Machine-learning estimates, not calculations

Interstitial F with Be substituting for In as its nearest neighbour in bixbyite In2O3 (space group Ia-3) was studied in estimated HSE06, where its complex binding energy, Be_In(0) + F_i(-1) → Be_In–F_i(-1) equals 0.58 eV. The first-neighbour pair formed by In occupying one Zr site and the Ta-on-Zr substitution in m-ZrO2 was studied in ML-predicted HSE06, where its binding energy (positive if they attract) (between neutral defects) equals 4.26 eV. Within surrogate HSE06, Ca at a site normally held by La paired with Ta at a site normally held by La at nearest-neighbour distance in hexagonal La2O3 is found to have a binding energy with pair and constituents neutral of 4.13 eV. Within estimated HSE06, a nearest-neighbor pair of S replacing an O atom and a La_Al substitution in α-Al2O3 is found to have a binding energy (positive if they attract) (La_Al(0) + S_O(0) → La_Al–S_O(0)) of 0.35 eV. Interstitial Be next to interstitial Na in monoclinic HfO2 (space group P21/c) was studied in surrogate HSE06, where its complex binding energy for total charge +1 equals 0.24 eV. Within ML-HSE06, Sr occupying one W site paired with F at an interstitial site at nearest-neighbour distance in 2H-WSe2 (space group P63/mmc) is found to have a binding energy for all-neutral constituents of 1.23 eV. A vacancy of O next to interstitial Cl in alpha-SnO was studied in surrogate HSE06, where its binding energy for v_O(0) + Cl_i(+1) → v_O–Cl_i(+1) equals 1.38 eV. N on S's site next to Na on W's site in 2H-WS2 (space group P63/mmc) was studied in ML-estimated HSE06, where its binding energy (positive if they attract) (N_S(0) + Na_W(-1) → N_S–Na_W(-1)) equals 0.68 eV. Within ML-predicted HSE06, Sn at a site normally held by Si in the first coordination shell of Cd occupying one Si site in quartz (SiO2) (space group P3221) is found to have a binding energy (positive if they attract) (between neutral defects) of 0.52 eV. Within ML-estimated HSE06, the B_Ca-W_Ca pair in fluorite CaF2 is found to have an energy gain upon B_Ca(+1) + W_Ca(0) → B_Ca–W_Ca(+1) of 1.05 eV. Within estimated HSE06, B on Zn's site next to Si on Zn's site in zinc-blende ZnTe is found to have a binding energy of the complex formed via B_Zn(+1) + Si_Zn(+2) → B_Zn–Si_Zn(+3) of -0.34 eV. A vacancy of Si next to interstitial vanadium (V, which isn't a vacancy) in diamond cubic Si (space group Fd-3m) was studied in ML-HSE06, where its binding energy (positive if they attract) (Fermi level at the valence band's top) equals 1.75 eV. The nearest-neighbour pair of one As atom in place of a host Ge atom and the Si vacancy in zinc-blende SiGe (space group F-43m) (an ordered alloy) was studied in ML-HSE06, where its binding energy (Fermi level at the valence band's top) equals 0.58 eV. Within ML-predicted HSE06, P replacing a Ga atom next to a Ta atom occupying a Ga site in zinc-blende GaAs is found to have a binding energy with the Fermi level at the conduction band's bottom of 0.41 eV. P on S's site next to interstitial Li in 2H-MoS2 (space group P63/mmc) was studied in estimated HSE06, where its binding energy (positive if they attract) (between neutral defects) equals 2.02 eV. Within ML-HSE06, O substituting for N with the Cr_i defect as its nearest neighbour in wurtzite AlN is found to have a binding energy (positive if they attract) (O_N(-1) + Cr_i(0) → O_N–Cr_i(-1)) of 1.35 eV.